Compound  Space group  Method  Room-temperature resistivity [μΩ·cm]
orthorhombic YRhOs₄  No. 55  ML-PBEsol  63
Ti3AuC  Pm-3m  ML-r2SCAN  27.8
orthorhombic BaCu₂Si  No. 59  ML-r2SCAN  29.4
orthorhombic RhPt₃Al₂  No. 26  ML-PBEsol  34.6
triclinic Na₉FeCo₂Si₆  No. 1  ML-r2SCAN  89
tetragonal Y₄Al₂ZnCo₆  No. 75  ML-r2SCAN  78
tetragonal Ta₅PtZn₂  No. 115  ML-r2SCAN  78
LaPu3Fe3Pt15  Pnma  ML-r2SCAN  61
monoclinic Y₃Sb₂Te  No. 12  ML-r2SCAN  20.8
hexagonal Ta₂Mg₃Sb  No. 194  ML-r2SCAN  44.5
tetragonal InAg₂S₂  No. 139  ML-r2SCAN  45.2
tetragonal Pm₄Y₃Mg₂Si₃C  No. 121  ML-r2SCAN  171
orthorhombic Y₄Fe₂AgAu  No. 38  ML-r2SCAN  80
LuZrAs2  P4/nmm  ML-PBEsol  25.0
NbVCrCo2Ni8  P1  ML-r2SCAN  46.2
trigonal V₆Si₃Sn₂Ge  No. 156  ML-r2SCAN  58